| formula | symmetry | method | result |
|---|---|---|---|
| YMn2CN | P-1 | ML-r²SCAN | interband ε2 (5 eV) 8.05 |
| Li4Al3Ge3O12Br | P-43n | ML-r²SCAN | vibrational free energy (600 K) -22 meV/atom |
| CoV2Se4 | Pm | ML-r²SCAN | mean field temperature 680 K |
| C2H18CoF2O12S2 | P-1 | ML-r²SCAN+U+rVV10 shifted to the HSE06 gap | onset of direct absorption at 10 per μm 7.99 eV |